Ca₃Hf₂CuNiPt [R3̄m] by ML-r2SCAN => absorption cross section per particle volume (C_abs/V) for a small sphere immersed in water, 700 to 1350 nm 6.63 μm²/μm³
BaIr₂O₆ [R3] by ML-r2SCAN => absorption cross section per particle volume (C_abs/V) for a small sphere immersed in water, 700 to 1350 nm 14.7 μm²/μm³
PtAg6Au [P4/mmm] by ML-r2SCAN => absorption cross section per particle volume (C_abs/V) for a small sphere immersed in water, 700 to 1350 nm 2.80 μm²/μm³
In₂Rh₃Zn [P6₃/mmc] by ML-r2SCAN => absorption cross section per particle volume (C_abs/V) for a small sphere immersed in water, 700 to 1350 nm 4.87 μm²/μm³